These calculated values have been blurred a little, so none is exact

Task: estimate the approximate HSE06 result for a complex of magnesium in place of one hafnium atom and tungsten substituting for hafnium in monoclinic HfO2.
Answer: -1/-2 thermodynamic level (from VBM) 3.99 eV